Estimates, from a fitted model

# ML-estimated room-temperature thermal conductivity [W m⁻¹ K⁻¹]; ML-estimated Debye temperature [K]; ML-estimated shear modulus μ [GPa]
Au₃GdCa₄O₁₀: 1.96 330 48.7
Ca₁.₀₀₄Mg₀.₉₈₂Fe₀.₀₁₀₇Al₀.₀₀₀₃Mn₀.₀₀₃C₂O₆: 5.7 580 47.1
RbGdMo₂O₈: 2.42 280 21.8
P6₃/mmc BiO: 20.6 190 28.8
Bi₂₃Ru₄₄Eu₇: 4.30 210 47.5
AgCsI2: 0.262 99 5.5
PdCl: 5.7 170 11.6
C₂.₆₈Re₀.₄Ta₃.₆: 21.8 450 169